an ML model of a dielectric-dependent hybrid + SOC predicts that LaGaO₃/Pb₀.₅Ba₀.₅TiO₃, pseudomorphic on Sr₀.₅Pb₀.₅TiO₃(001) (remark: this method failed a lab check) has a conduction band discontinuity ΔE_c (positive if higher in Ba₀.₅Pb₀.₅TiO₃) of -2.2 eV. an ML model of a dielectric-dependent hybrid + SOC gives Sr₀.₅Ba₀.₅TiO₃/Na₀.₅K₀.₅TaO₃, pseudomorphic on AgNbO₃(001) (remark: this method failed a lab check) a conduction band discontinuity ΔE_c (positive if higher in K₀.₅Na₀.₅TaO₃) of 0.2 eV. an ML model of a dielectric-dependent hybrid + SOC predicts that Ag₀.₅K₀.₅TaO₃/LaSc₀.₇₅Al₀.₂₅O₃, pseudomorphic on PrScO₃(001) (remark: this method failed a lab check) has a conduction band discontinuity ΔE_c (positive if higher in LaAl₀.₂₅Sc₀.₇₅O₃) of 2.5 eV. an ML model of a dielectric-dependent hybrid + SOC predicts that LaY₀.₂₅Al₀.₇₅O₃/SrZrO₃, pseudomorphic on SrSn₀.₅Ti₀.₅O₃(001) (remark: this method failed a lab check) has a conduction band discontinuity ΔE_c (positive if higher in SrZrO₃) of -0.8 eV.